Estimates, from a fitted model

ML-estimated average volume per atom [Å^3]:
La3FeO6: 15.4
Ca<sub>3</sub>Hf<sub>3</sub>AgF<sub>20</sub>: 15.4
Ga<sub>2</sub>H<sub>6</sub>C<sub>4</sub>O<sub>4</sub>Au: 12.2
CsPb: 47
HTlV<sub>2</sub>O<sub>6</sub>: 14.3
La<sub>10</sub>Se<sub>19</sub> (#86): 26
La<sub>21</sub>Mn<sub>8</sub>Sn<sub>7</sub>O<sub>12</sub>: 23
Na<sub>2</sub>SrP<sub>2</sub>NiO<sub>8</sub>: 11.9